crystal  space group  system  method  remark  result
orthorhombic TaB₃Ir₅Rh₂  Cmcm  -  ML-r2SCAN meta-GGA  -  shear modulus 123 GPa
non-crystalline Ge₀.₁₇Sb₀.₂₃Se₀.₆  -  -  ML-r2SCAN+rVV10  a learned potential made the glass  energy of formation ΔEf -0.18 eV/atom
interface of β-Al₀.₂₅In₀.₂₅Ga₁.₅O₃ with β-(InₓGa₁₋ₓ)₂O₃ (x = 0.125) on β-Al₁.₅In₀.₂₅Ga₀.₂₅O₃(010)  -  -  an ML model of a dielectric-dependent hybrid with spin–orbit coupling  this method failed a lab check  conduction band offset Ec(second layer) − Ec(first layer) -0.23 eV
cubic In₈SnGeAs₆(110) slab  P4̄3m  -  ML-r2SCAN meta-GGA  -  surface energy γ 0.57 J/m²
K4Ru2OBr10  I4/mmm  -  ML-HSE06 hybrid DFT  -  predicted band-gap energy 1.42 eV
orthorhombic In₅Au₃Te (indium gold telluride)  Cmcm  (010) facet  ML-BEEF-vdW, on RPBE's structures  -  H adsorption energy (BEEF-vdW) 0.35 eV
Sc(0001)–CaF₂(110) interface  -  -  ML-r2SCAN+rVV10  this method failed a lab check  work of separation 0.93 J/m²
triclinic CoSi₃P₂  P1  -  ML-r2SCAN meta-GGA  -  low-frequency dielectric constant 22.5
VN(100)–monolayer PtSe₂ interface  -  -  ML-r2SCAN+rVV10 with HSE06 band edges  this method failed a lab check  Schottky barrier height for electrons 0.52 eV
trigonal MnCd₂TeSe₂(0001) slab  P3̄  -  ML-r2SCAN+rVV10  -  ionisation energy 5.67 eV
rhombohedral Rb₇TlNi₈Cr₁₂O₄₈  R3  -  ML-r2SCAN+U  -  bulk elastic modulus 52 GPa
orthorhombic SrGdCuSe₂S(111) slab  Cmcm  -  ML-r2SCAN meta-GGA  -  ionisation energy 4.74 eV
HfC(100) contact to TlBr(110)  -  -  ML-r2SCAN+rVV10 with HSE06 band edges  this method failed a lab check  Schottky barrier height for electrons 0.16 eV
BaMgRuO4  Imma  (110) surface, from the bulk band edges  ML-r2SCAN meta-GGA  -  ionisation energy 3.31 eV
rhombohedral Ba₃P₂Te₆  R3̄c  vacancy-mediated tellurium self-diffusion, ion charge: 2, path: the easiest  ML-r2SCAN on a learned potential's paths  -  migration energy 0.68 eV
tetragonal TlGe₄RhF₁₂(112) slab  I4₁md  -  ML-r2SCAN meta-GGA  -  ionisation energy 6.37 eV
monoclinic ZrTi₂Te₆ (zirconium titanium telluride)  C2/m  -  ML-r2SCAN+rVV10  -  bulk elastic modulus 28.6 GPa
amorphous Zr74La26 oxynitride with 20% N  -  -  ML-r2SCAN meta-GGA  a learned potential made the glass  low-frequency dielectric constant 26.3
VPd₃ contact on BeTe(110)  -  -  ML-r2SCAN with HSE06 band edges  this method failed a lab check  Schottky barrier height for electrons 1.84 eV
R3m BaTiO3(11-20) on Pn-3m Cu2O(110)  -  -  ML-r2SCAN+rVV10 with HSE06 band edges  -  valence band offset Ev(film) − Ev(substrate) -2.50 eV
a-GaNdO₃/monolayer MoS₂  -  -  ML-r2SCAN with hybrid band edges  a learned potential made the glass; this method failed a lab check; 4f levels left out  conduction-band offset ΔEc (barrier for electrons) 2.53 eV
monoclinic AcNbO₄ (actinium niobium oxide)  P2₁/c  vacancy-mediated niobium self-diffusion, ion charge: 2, path: the easiest  ML-HSE06 on a learned potential's paths  -  migration energy 2.09 eV
tetragonal TiV₂Pt intermetallic  P4₂/mmc  -  ML-GGA-PBEsol  -  shear modulus 107 GPa
Fe(110) on HfO2(100) (polar orthorhombic hafnia structure)  -  -  ML-r2SCAN+rVV10  this method failed a lab check  work of separation 1.90 J/m²